CCo2Mg2Si (Immm)
functional: ML-DFT-r2SCAN
estimated band gap: 0.00 eV